1. As6Cd3Ge2Si [I-42d, No. 122], Na_i defect: ML-r2SCAN+rVV10, against HSE06's band edges depth ΔE of the deepest defect level from the closer of Ec and Ev 0.08 eV